Estimated by a model fitted to DFT

ML-predicted HSE06 predicts that the Al_Ti-Y_Ti complex in anatase TiO2 has a complex binding energy, Al_Ti(-1) + Y_Ti(+1) → Al_Ti–Y_Ti(0) of 0.7 eV. ML-predicted HSE06 predicts that a complex of F in place of one O atom and Ge in place of one Zn atom in crystalline InGaZnO4, with Ga and Zn ordered in rows has a neutral binding energy of -0.56 eV. ML-estimated HSE06 gives F at an O site next to P at a Mg site in rock-salt MgO a binding energy (positive if they attract) (F_O(+1) + P_Mg(-2) → F_O–P_Mg(-1)) of 1.72 eV. estimated HSE06 predicts that a nearest-neighbor pair of P at an As site and F substituting for As in cubic GaAs has a complex binding energy, F_As(0) + P_As(0) → F_As–P_As(0) of 0.34 eV. ML-HSE06 predicts that Br on N's site next to interstitial H in hexagonal GaN has an equilibrium binding energy at the valence band's top of -0.85 eV. ML-estimated HSE06 predicts that a Li_Hf substitution beside substitutional aluminum on the hafnium sublattice in baddeleyite-type HfO2 has a charge-conserving binding energy for Al_Hf(0) + Li_Hf(+1) → Al_Hf–Li_Hf(+1) of 1.22 eV. ML-estimated HSE06 predicts that a nearest-neighbor pair of a Fe atom at an interstitial site and Ti in place of one Si atom in β-Si3N4 (remark: shallow levels aren't counted) has a -1/-2 level relative to the VBM of 5.11 eV. ML-estimated HSE06 gives the first-neighbour pair formed by one N atom in place of a host O atom and the Fe interstitial in rutile GeO2 a neutral binding energy of 2.21 eV. ML-predicted HSE06 gives a complex of a Pd_Si substitution and a Mn atom at an interstitial site in diamond cubic Si [Fd-3m] (remark: shallow levels aren't counted) a thermodynamic +1/0 level above the valence band of 0.69 eV. surrogate HSE06 gives a complex of an interstitial C atom and Mn on the Al sublattice at nearest-neighbour separation in rhombohedral perovskite LaAlO3 (remark: shallow levels aren't counted) a position of the -2/-3 level above the VBM of 4.55 eV. ML-predicted HSE06 gives a Mn atom at an interstitial site beside the Ca vacancy in fluorite CaF2 an association energy for v_Ca(-2) + Mn_i(+2) → v_Ca–Mn_i(0) of 3.23 eV. surrogate HSE06 gives Lu substituting for C next to a single K interstitial in diamond a stabilization energy of the pair in Lu_C(-1) + K_i(+1) → Lu_C–K_i(0) of 1.96 eV. ML-estimated r2SCAN predicts that Cu substituting Zr and migrating via a Zr vacancy with charge -6 in tetragonal ZrO2 has a migration barrier of 2.58 eV. surrogate HSE06 predicts that Al on Zn's site next to a vacancy of Te in zinc-blende ZnTe has a charge-neutral pair binding energy of 0.16 eV. ML-HSE06 predicts that P on the Si sublattice paired with a vacancy on the Si sublattice at nearest-neighbour distance in zinc-blende SiC has a neutral binding energy of 1.54 eV. ML-estimated HSE06 predicts that a vacancy of As next to interstitial Al in zinc-blende AlAs (remark: shallow levels aren't counted) has a ε(+2/+1) − E_V of 1.14 eV.